Estimates for ideal, clean interfaces

With surrogate r2SCAN+rVV10, we obtain for Fm-3m Ag(110) on top of I-42d MgSiAs2(001) (remark: this method failed a lab check: work of separation) a work of separation W_sep of 1.35 J m-2. Calculations on I4/mmm Sr2TiO4(110) on P63/mmc LaSeF(10-12) with surrogate r2SCAN+rVV10 yield a work of separation W_sep of 1.16 J m-2. With surrogate r2SCAN+rVV10, we obtain for P3221 SiO2(10-10) on top of R-3m Ba3P2O8(0001) a work of separation W_sep of 1.1 J m-2. Calculations on Li(110) on Si-ended CoSi(111) (FeSi structure) with surrogate r2SCAN+rVV10 (remark: this method has passed no lab check, and failed one on pairs that react) yield a work of separation W_sep of 2.6 J m-2. With surrogate r2SCAN+rVV10, we obtain for P63/mcm Hf5Si3(10-10) on Pbam Ca2SnO4(101) (remark: this method failed a lab check: work of separation) a work of separation W_sep of 2.34 J m-2. Calculations on Fd-3m YNi2(100) on P42/mnm IrO2(110) with surrogate r2SCAN+rVV10 yield a work of separation W_sep of 3.98 J m-2. With surrogate r2SCAN+rVV10, we obtain for Fm-3m Ir(100) on top of Fm-3m ScSe(100) a work of separation W_sep of 3.44 J m-2. Calculations on P63/mmc Hf(0001) on top of P-421c Pd4Se(001) with surrogate r2SCAN+rVV10 yield a work of separation W_sep of 4.95 J m-2. Calculations on I4/mmm Pt2Si(112) on Fdd2 PtF4(110) with surrogate r2SCAN+rVV10 (remark: this method failed a lab check: work of separation) yield a work of separation W_sep of 1.31 J m-2. With surrogate r2SCAN+rVV10, we obtain for Pm-3m HoRh(100) on top of Pm-3m ZrIr3(110) a work of separation W_sep of 4.91 J m-2. With surrogate r2SCAN+rVV10, we obtain for Fm-3m ThN(110) on P63mc AlN(11-20) (remark: this method failed a lab check: work of separation) a work of separation W_sep of 1.68 J m-2. Calculations on Fm-3m AgBr(110) on R-3m NaErS2(10-14) with surrogate r2SCAN+rVV10 yield a work of separation W_sep of 0.71 J m-2. Calculations on Fm-3m Au(111) on top of Fm-3m Ar(100) with surrogate r2SCAN+rVV10 (remark: this method failed a lab check: work of separation) yield a work of separation W_sep of 0.23 J m-2. With surrogate r2SCAN+rVV10, we obtain for Fm-3m Co(110) on Pnma SrHfO3(001) (remark: this method failed a lab check: work of separation) a work of separation W_sep of 1.46 J m-2. Calculations on Fm-3m AcH2(111) on Pm-3m ZrRh3(111) with surrogate r2SCAN+rVV10 yield a work of separation W_sep of 2.59 J m-2. With surrogate r2SCAN+rVV10, we obtain for P63/mmc Er(10-11) on top of Fm-3m NbN(100) a work of separation W_sep of 2.99 J m-2. With surrogate r2SCAN+rVV10, we obtain for Pnma IrGe(011) on top of P42/mnm MgF2(110) (remark: this method failed a lab check: work of separation) a work of separation W_sep of 0.45 J m-2. Calculations on R-3m Sb(0001) on top of P63/mmc Ti3Al(0001) with surrogate r2SCAN+rVV10 yield a work of separation W_sep of 1.83 J m-2. Calculations on I41/amd Mo2N(101) on top of Fm-3m Pd(100) with surrogate r2SCAN+rVV10 yield a work of separation W_sep of 4.66 J m-2. Calculations on La(111) on a SiC(11−20) (4H type) substrate with surrogate r2SCAN+rVV10 (remark: this method failed its lab check) yield a work of separation W_sep of 2.93 J m-2. With surrogate r2SCAN+rVV10, we obtain for I-42m Zr3GeO8(001) on top of Fd-3m ZnAl2S4(100) a work of separation W_sep of 1.06 J m-2. With surrogate r2SCAN+rVV10, we obtain for Pna21 MgGeN2(100) on R-3c GaF3(01-12) a work of separation W_sep of 1.57 J m-2. With surrogate r2SCAN+rVV10, we obtain for P6/mmm YCo5(0001) on P6/mmm TaB2(0001) a work of separation W_sep of 5.08 J m-2. Calculations on P6/mmm YSi2(10-10) on Pm-3m TbHg(100) with surrogate r2SCAN+rVV10 yield a work of separation W_sep of 2.63 J m-2. Calculations on P4/mmm CuAu(001) on I-42d MgGeAs2(001) with surrogate r2SCAN+rVV10 (remark: this method failed a lab check: work of separation) yield a work of separation W_sep of 2.2 J m-2. With surrogate r2SCAN+rVV10, we obtain for Fm-3m TbTe(100) on top of Immm Li2PdO2(001) (remark: this method failed a lab check: work of separation) a work of separation W_sep of 0.76 J m-2. With surrogate r2SCAN+rVV10, we obtain for 4H SiC(0001)B on top of P63/mmc K3Bi(0001) a work of separation W_sep of 1.76 J m-2. With surrogate r2SCAN+rVV10, we obtain for Pm-3n V3Sb(111) on P63/mmc Be(0001) a work of separation W_sep of 3.58 J m-2. Calculations on Fm-3m Pd(110) on top of P63mc CdS(0001)A with surrogate r2SCAN+rVV10 (remark: this method failed a lab check: work of separation) yield a work of separation W_sep of 1.97 J m-2. Calculations on P4/mbm V3B2(110) on top of Pm-3m Ca3SnO(110) with surrogate r2SCAN+rVV10 (remark: this method failed a lab check: work of separation) yield a work of separation W_sep of 2 J m-2. Calculations on Ni(001) on an orthorhombic perovskite-type LaInO3(010) substrate with surrogate r2SCAN+rVV10 (remark: this method failed a lab check: a work of adhesion's change between two substrates) yield a work of separation W_sep of 2.49 J m-2. Calculations on Pa-3 RuS2(100) on top of P42/nmc ZrO2(001) with surrogate r2SCAN+rVV10 yield a work of separation W_sep of 0.83 J m-2.